A fitted model's guesses

[ML-r2SCAN] LiGeO₂F (Pnma): ε_elec from r2SCAN = 3.25
[ML-r2SCAN] NiHgO2 (C2/m): ε_elec from r2SCAN = 6.87
[ML-HSE06] RbAu(BrO₃)₄ (C2): high-frequency dielectric constant = 3.13
[ML-HSE06, on the structure from r²SCAN+U] Cu₂TaO₄Cl (P1̄): high-frequency dielectric constant = 4.18
[ML-HSE06] AlAs₅Se₈ (F4̄3m): high-frequency dielectric constant = 13.1
[ML-HSE06] Tl2VMoO6 (C2/m): high-frequency dielectric constant = 5.42
[ML-r2SCAN] Ag₈PoF₆ (R3̄): high-frequency dielectric constant = 6.86
[ML-HSE06, on the structure from r²SCANh] SrZr₂O₅ (Fddd): optical dielectric constant ε∞ calculated with HSE06 = 3.65
[ML-r2SCAN] RbSb₂Se₄ (P1̄): ε_elec from r2SCAN = 8.8
[ML-r2SCAN] CaNH (Pnma): high-frequency dielectric constant = 4.30
[ML-r2SCAN] La₂Zr₂O₇ (Cmc2₁): high-frequency dielectric constant = 4.43
[ML-HSE06] CsK₃Rb₂Sb₃F₁₅ (Cmcm): high-frequency dielectric constant = 2.21